According to ML-DFT (r2SCAN), MnTeS [#216] has an elastic anisotropy (universal index) of 0.42.

At the ML-DFT (r2SCAN) level, Ti3Pb2S2 [#156] shows a maximum plasma frequency of 4.41 eV.

According to ML-DFT (r2SCAN), Ce3Dy9Y3Mg [I4/mmm] has an interband ε_2 at 3 eV of 10.0.

According to ML-DFT (r2SCAN), Cs4PaO4 [#12] has a total magnetic moment per atom of 0.001 Bohr magnetons per atom.

According to ML-HSE06 with spin–orbit coupling, the interface of GaAs with Ga0.25In0.75As, strained to AlAs (001) has an estimated bandgap of GaAs of 1.26 eV.

According to ML-DFT (r2SCAN), NaCr2CdAgO8 [P1] has a vibrational Helmholtz energy A_vib at 50 K of 65.3 meV atom⁻¹.

At the ML-DFT (r2SCAN) level, Mn3N3H2 [Cm] shows a net magnetization of 0.001 T.

At the ML-DFT (r2SCAN) level, Yb2Hf3Mg3O11 [Cmcm] shows an isochoric specific heat capacity (298 K) of 0.331 kJ/(kg K).